Estimates for ideal, clean interfaces

crystal; method; remark; work of separation [J/m²]
CuTe(001) [Pmmn] on an Y₆WO₁₂(101̄1) [R3̄] substrate; ML-estimated r2SCAN+rVV10; this method failed a lab check: work of separation; 0.55
Pm-3m NiAl(110) on P3221 SiO2(10-10); ML-estimated r2SCAN+rVV10; this method failed a lab check: work of separation; 2.3